Surrogate-model predictions for possibly hypothetical materials.

ML-r²SCAN run on Ca2Pb4S7Sr (P1, no. 1), (011) facet finished: ionization energy = 4.9 eV
ML-r²SCAN+U run on CdSrTiO4 (Pmn21) (remark: without LO-TO splitting) finished: highest zone-center phonon frequency = 765 cm-1
ML-r²SCAN run on InLa8Mg2 (C2/m, no. 12), (001) facet finished: surface energy = 0.8 J/m2
ML-HSE06 with spin–orbit coupling run on Ga0.8125In0.1875As/Ge (substrate: GaAs0.75P0.25(001)) (remark: this method failed a lab check) finished: electron barrier from the first layer into the second = 0.2 eV
ML-r²SCAN and r²SCAN+rVV10 run on Ge3MoS8 (P-6m2, no. 187) finished: static dielectric constant = 10
an ML model of the study of a defect (r²SCAN, against HSE06's band edges) run on AlNbO3 (Cm, no. 8), point defect H_i (remark: further charges may be stable) finished: defect's formation energy in mid-gap, under the growth that favours it = 2.0 eV
an ML model of a learned potential run on amorphous Ge35Ga12S29Te24 finished: density = 4.4 g/cm³
an ML model of a dielectric-dependent hybrid with spin–orbit coupling run on Ba0.5Pb0.5Hf0.25Sn0.75O3/LaScO3 (substrate: Ba0.5Pb0.5Hf0.5Ti0.5O3(001)) (remark: this method failed a lab check) finished: electron barrier from the first layer into the second = 1.9 eV
ML-r²SCAN run on Hf on top of In2AsP(110) finished: interface energy = -1.2 J/m²
ML-r²SCAN run on BaO5Si2 (Cmce, no. 64), (101) facet, from the bulk band edges finished: ionization energy = 6.3 eV
ML-HSE06 with spin–orbit coupling run on MgO/Ga0.6875Al0.3125N (substrate: AlN(0001)) (remark: this method failed a lab check) finished: electron barrier from the first layer into the second = -0.7 eV
ML-r²SCAN+rVV10 with HSE06 band edges run on I-4 ZnIn2Se4(100) on P-31m CaSb2O6(10-12) finished: valence offset (film less substrate) = 2.6 eV
ML-r²SCAN run on CaAl2 on AlGaAs2(110) finished: interface energy = 0.0 J/m²
ML-r²SCAN with HSE06 band edges run on Rh2P on AlGaAs2(110) (remark: this method failed a lab check) finished: electron barrier = 0.8 eV
ML-r²SCAN run on As2Hg3S8Te4W4 (R-3m, no. 166) finished: bulk modulus = 31 GPa
ML-r²SCAN run on Ca5Cd12PbS12Se6 (Cm, no. 8) finished: electronic permittivity by r2SCAN = 5.7